Neither calculated nor measured, every value below is a machine-learned model's estimate of what the named method would find. Some random noise has been added.

When Ba(110) in contact with TiC(110) (rock salt structure) across an interface containing 2.8 atoms/nm² of Cl (remark: not checked against measurements) is treated with ML-r2SCAN, the relaxed separation energy per unit area is 2.24 J/m2.
Checked the ML-r2SCAN+rVV10 relaxed adhesion energy (work per area to split the interface, minimized over which surface keeps the impurity) for TiN(001) deposited over 7.3e14 F atoms per square centimetre on La-ended La2SiO5(010) (X1 oxyorthosilicate structure) (remark: this method failed a lab check: a work of adhesion's change between two substrates) and got 1.6 J/m2.
For Bi(0001) on calcium hexaboride-type LaB6(111) with 1.14 ML of F between them (remark: not checked against measurements), ML-r2SCAN gives the work of separation (relaxed, with the impurity staying on whichever surface gives the lower energy) as 0.2 J/m².
Note that the ML-r2SCAN relaxed interfacial work of separation for the Ta(110)-on-HfO2(001) (baddeleyite structure) interface carrying 10.7 atoms/nm² of F (remark: not checked against measurements) is about 1.2 J/m2.
If ML-r2SCAN+rVV10 is used for scheelite-type SrMoO4(001) coated with Pt(111), with an amount of Mg equivalent to 0.23 ML at the boundary (remark: this method failed a lab check: a work of adhesion's change between two substrates), the resulting work of separation (relaxed, with the impurity staying on whichever surface gives the lower energy) is about 1.2 J/m².
For a layer of Ni(001) on a substrate of HfO2(001) (baddeleyite structure) with Ti at an areal density of 9.5 nm^-2 sandwiched between them (remark: not checked against measurements), the interfacial work of separation (both surfaces relaxed, impurity retained by the one that binds it more strongly) expected from ML-r2SCAN is about 2.79 J/m2.
Within the ML-r2SCAN approximation, the work of separation (relaxed, with the impurity staying on whichever surface gives the lower energy) for Rh(111) in contact with LaScO3(001) (orthorhombic perovskite structure) across an interface containing 10.7 atoms of Ti per square nanometre (remark: not checked against measurements) takes the value about 2.2 J/m2.
At the ML-r2SCAN+rVV10 level, the work of separation after relaxation for Al3Sc(111) deposited over C at a dose of 8.0e14 cm^-2 on CrB-type NbB(010) (remark: this method has passed no lab check, and failed one on pairs that react) is about 2.89 J/m2.
With exchange and correlation described by ML-r2SCAN+rVV10, the work of separation for Rh(001) on spinel-type ZnAl2O4(001) with an amount of H equivalent to 2/3 ML between them (remark: this method failed a lab check: a work of adhesion's change between two substrates) is about 0.9 J/m2.
The entry for an overlayer of Ag(001) on Pd2Si(11-21) (Fe2P structure) with Si at an areal density of 11.3 nm^-2 at the buried interface (remark: this method has passed no lab check, and failed one on pairs that react) records the ML-r2SCAN+rVV10 relaxed work of separation (cost per unit area of detaching the film, with the impurity on the more favourable face) as about 2.0 J/m².
We report the ML-r2SCAN work of adhesion (energy per area to part the interface into relaxed surfaces, leaving the impurity where the energy is lower) for a film of Ni(111) on ZrN(110) (rock salt structure) with H at an areal density of 7.9 nm^-2 at the interface (remark: not checked against measurements) as 2.3 J/m².
